This document contains no calculations or measurements, only machine-learned estimates of what each named method would give. Some random noise has been added.

The interface segregation energy (referenced to the dopant inside the semiconductor, negative if the best interface site attracts it) that ML-estimated DFT (r2SCAN) assigns to substitutional P on the Si site at the interface that Si(111) forms with MoAl5 (relaxed from COD 1522874) (remark: an idealized interface) is about -0.8 eV.
The value we adopt for the ML-estimated DFT (r2SCAN) interfacial work of separation of TaN-ended ε-Fe2N-type Ta2N(11-21) covered first with C at an areal density of 9.8 nm^-2 and then with Ag(111) (remark: not checked against measurements) is 0.5 J/m².
For an extra vanadium atom between lattice sites sitting between the ZrSi (FeB type) film and the Ge(100) surface (remark: an idealized interface), ML-estimated DFT (r2SCAN) gives the segregation energy (minimum dopant energy over interface sites minus its energy within the semiconductor) as -2.93 eV.
At the ML-estimated hybrid DFT (HSE06) level, the binding energy (positive if they attract) (between neutral defects) for the Na_Si–Mn_i complex in ZrSiO4 (No. 141) is 8.1 eV.
ML-estimated DFT (r2SCAN) puts the segregation energy (final minus initial energy as the dopant leaves the semiconductor interior for the best interface site) for F at an interstitial site at the SiGe(100) face beneath a layer of Al0.9Mg0.1O1.45 (remark: an idealized interface; a learned potential made the glass) at about -0.82 eV.
ML-estimated hybrid DFT (HSE06) predicts the association energy (positive = bound) for neutral defects for Fe on Ge's site next to Sn on Ge's site in diamond-cubic Ge (Fd-3m) to be about 0.0 eV.
The dopant segregation energy obtained with ML-estimated DFT (r2SCAN) for an interstitial Mo atom at the buried interface of NiSi2-covered Ge(111) (remark: an idealized interface) is -4.1 eV.
For reference, the ML-estimated DFT (r2SCAN) bulk-to-interface segregation energy for an interface between Ta5B6 and Si(110) containing S occupying one Si site (remark: an idealized interface) is -2.1 eV.
For the Pt(111)/fluorite-type CaF2(111) junction incorporating F at 0.92 monolayer coverage (remark: this method failed a lab check: a work of adhesion's change between two substrates), ML-estimated r²SCAN+rVV10 gives the work of separation after relaxation as about 0.5 J/m².
We report the ML-estimated DFT (r2SCAN) work of adhesion (energy per area to part the interface into relaxed surfaces, leaving the impurity where the energy is lower) for the Ag(111)/B-type pentoxide-type Nb2O5(111) boundary decorated with 7.9e14 atoms/cm² of B (remark: not checked against measurements) as about 0.8 J/m².
What does ML-estimated hybrid DFT (HSE06) give for the complex binding energy for neutral defects (positive = bound) of interstitial vanadium next to interstitial Zr in rutile SnO2 (P42/mnm)? -0.52 eV.
The ML-estimated r²SCAN+rVV10 functional places the relaxed work of separation for an interface holding an amount of F equivalent to 0.42 ML between Mo(110) and orthorhombic perovskite-type LaScO3(100) (remark: this method failed a lab check: a work of adhesion's change between two substrates) at about 1.98 J/m².
Applied to the Cu(111)/B-ended aluminium diboride-type TaB2(0001) stack with a sheet density of 8.1e14 B atoms per cm² between the layers (remark: this method has passed no lab check, and failed one on pairs that react), ML-estimated r²SCAN+rVV10 gives the work of adhesion (energy per area to part the interface into relaxed surfaces, leaving the impurity where the energy is lower) as about 2.0 J/m².
The table lists the ML-estimated hybrid DFT (HSE06) total association energy (energy released when the vacancy and all dopants come together, all species neutral) for the vacancy-dopant cluster Se2As2V in germanium as about 7.2 eV.
We report the ML-estimated DFT (r2SCAN) relaxed interfacial work of separation for the Al3Sc(111)-on-Al-ended 211 MAX-type Ta2AlC(0001) interface carrying Ti at 6.6 atoms per nm² (remark: not checked against measurements) as 3.02 J/m².
